Source of all values: a machine-learned model estimating the named method's output, not calculations or measurements. Some random noise has been added.

Surrogate HSE06 predicts the neutral-state binding energy for the Zn monovacancy next to one Ti atom in place of a host Zn atom in zinc-blende ZnS to be about 4.48 eV.
Surrogate HSE06 | Y substituting for Zn and As on the Zn sublattice side by side in zinc-blende ZnSe | pair stabilization energy (energy saved by combining two neutral defects into a neutral complex) | 0.9 eV
Surrogate HSE06 | a defect pair in wurtzite BeO with a vacant Be site next to Te on the O sublattice | pairing energy (isolated neutral defects minus neutral pair, positive if bound) | 6.9 eV
Applied to GaAs (F-43m) with the Te_As substitutional defect sitting right next to Zn on the Ga sublattice, surrogate HSE06 gives the pair dissociation energy (energy needed to split the neutral pair into isolated neutral defects) as 1.81 eV.
Going by surrogate HSE06, the defect-pair binding energy for rhombohedral LaAlO3 with the Si_Al substitutional defect sitting right next to a single Na interstitial (remark: all defects neutral) should be 0.5 eV.
Evaluating the defect-pair binding energy (all species neutral, positive for attraction) for B at a site normally held by Ca paired with interstitial Pt at nearest-neighbour distance in CaF2 (Fm-3m) with surrogate HSE06 gives 2.7 eV.
Applied to an interstitial Zr atom and Zn on the C sublattice side by side in C (Fd-3m) (remark: all defects neutral), surrogate HSE06 gives the pairwise binding energy as about 6.64 eV.
